Calculated results with some random noise added

Calculations on In at a Ga site next to N replacing an O atom in β-Ga2O3 with approximate HSE06 (remark: In_Ga–N_O(+5) can rearrange into a lower defect; the host may rearrange around In_Ga–N_O(+5); In_Ga–N_O(+5) may not be converged) yield an energy lowering upon pairing, In_Ga(0) + N_O(+4) + h⁺ → In_Ga–N_O(+5) of -1.59 eV. Calculations on a nearest-neighbor pair of an O vacancy and a Ge atom occupying a Si site in α-quartz SiO2 with approximate HSE06 yield a pair binding energy (Ge_Si(-1) + v_O(0) → Ge_Si–v_O(-1)) of 1.65 eV. With approximate HSE06, we obtain for a nearest-neighbor pair of Si in place of one Zr atom and substitutional Al on the Zr sublattice in monoclinic ZrO2 a binding energy (positive if they attract) (Fermi level at mid-gap) of 0.35 eV. Calculations on P on Si's site next to a vacancy of C in 3C-SiC with approximate HSE06 yield a binding energy (positive if they attract) (P_Si(+1) + v_C(0) + e⁻ → P_Si–v_C(0)) of 0.97 eV. With approximate HSE06, we obtain for Ca on Hf's site next to F on O's site in monoclinic HfO2 [P21/c] (remark: the host may rearrange around Ca_Hf–F_O(+1); the host may rearrange around Ca_Hf(0)) a fixed-charge binding energy (q = +1) of 0.79 eV. Calculations on the first-neighbour pair formed by the Y-on-Zr substitution and Al on the Hf sublattice in HfZrO4 [Pc] (an ordered alloy) with approximate HSE06 (remark: the host may rearrange around Al_Hf–Y_Zr(0)) yield an energy lowering upon pairing, Al_Hf(0) + Y_Zr(0) → Al_Hf–Y_Zr(0) of 1.03 eV.